Machine-learning estimates, not calculations

| Compound | Method | Remark | Work of separation [J/m²] |
|---|---|---|---|
| cubic Cs(110) on monoclinic GdNbO4(010) | estimated r2SCAN+rVV10 | this method failed a lab check: work of separation | 0.79 |
| cubic PtAl(110) on cubic Rh(100) | estimated r2SCAN+rVV10 | - | 4.22 |
| cubic Pt(110) on orthorhombic CoGe2(110) | estimated r2SCAN+rVV10 | - | 4.24 |
| cubic CoS2(100) on tetragonal MgGeP2(100) | estimated r2SCAN+rVV10 | this method failed a lab check: work of separation | 0.87 |
| tetragonal WB(001) on cubic NdTe(100) | estimated r2SCAN+rVV10 | - | 2.03 |
| orthorhombic Cu2GeTe3(010) on cubic Mo3Ge(100) | estimated r2SCAN+rVV10 | - | 2.5 |
| monoclinic XeF4(10-2) on cubic BaO(100) | estimated r2SCAN+rVV10 | - | 1 |
| cubic Ir3Ge7(100) on cubic NbO(100) | estimated r2SCAN+rVV10 | - | 3.51 |
| cubic GaAs(100) on trigonal MgBe2N2(10-11) | estimated r2SCAN+rVV10 | - | 0.61 |
| orthorhombic ScGe(010) on cubic FeRh(100) | estimated r2SCAN+rVV10 | - | 2.73 |
| cubic Mo3Si(110) on tetragonal MnPd(001) | estimated r2SCAN+rVV10 | - | 4.46 |
| cubic VTc(111) on orthorhombic MgSiN2(010) | estimated r2SCAN+rVV10 | this method failed a lab check: work of separation | 3 |
| orthorhombic Ag2SO4(001) on trigonal Pd3P2S8(0001) | estimated r2SCAN+rVV10 | - | 0.33 |
| trigonal Ti3O(0001) on cubic MgPd(100) | estimated r2SCAN+rVV10 | - | 4.29 |
| P4/mmm PdHg(101) on P4/mmm MnPt(101) | estimated r2SCAN+rVV10 | - | 2.57 |
| I41/amd Sn(100) on F-43m TaRuSb(110) | estimated r2SCAN+rVV10 | this method failed a lab check: work of separation | 1.97 |
| tetragonal NbAs(001) on hexagonal KSnAs(10-10) | estimated r2SCAN+rVV10 | this method failed a lab check: work of separation | 2.03 |
| Sc(0001) deposited on TiSi-terminated Ti5Si3(10−11) (Mn5Si3 type) | estimated r2SCAN+rVV10 | this method has passed no lab check, and failed one on pairs that react | 3.15 |
| cubic MgSe2(100) on tetragonal CdSnAs2(101) | estimated r2SCAN+rVV10 | - | 0.43 |
| P-62m Pd2Ge(10-10) on Pm-3n W(110) | estimated r2SCAN+rVV10 | - | 4.23 |
| cubic YPt2(110) on cubic Cu3TaSe4(110) | estimated r2SCAN+rVV10 | this method failed a lab check: work of separation | 1.55 |
| Sc(0001) deposited on HfO2(101) (tetragonal zirconia structure) | estimated r2SCAN+rVV10 | this method failed a lab check: a work of adhesion's change between two substrates | 2.15 |
| cubic SrTl(111) on orthorhombic TiB(101) | estimated r2SCAN+rVV10 | - | 2.22 |
| Cmcm Hf3AlN(001) on Pnnm Zr2Se(010) | estimated r2SCAN+rVV10 | - | 2.8 |
| V(110) on BaF2(110) (fluorite structure) | estimated r2SCAN+rVV10 | this method failed a lab check: a work of adhesion's change between two substrates | 0.69 |
| cubic Ni3Ge(100) on cubic Ca3SnO(100) | estimated r2SCAN+rVV10 | this method failed a lab check: work of separation | 1.47 |
| tetragonal TiH2(101) on cubic FeCo(110) | estimated r2SCAN+rVV10 | - | 3.45 |
| tetragonal Cu2ZnSnS4(001) on tetragonal HfO2(001) | estimated r2SCAN+rVV10 | - | 0.61 |
| cubic TbAs(100) on cubic ZnTe(110) | estimated r2SCAN+rVV10 | this method failed a lab check: work of separation | 0.63 |
| trigonal Ta2C(0001) on cubic Cu3Au(111) | estimated r2SCAN+rVV10 | - | 4.23 |
| cubic SrTl(111) on cubic Pt(110) | estimated r2SCAN+rVV10 | - | 3.19 |
| cubic RbI(110) on rhombohedral KDyS2(10-14) | estimated r2SCAN+rVV10 | - | 0.3 |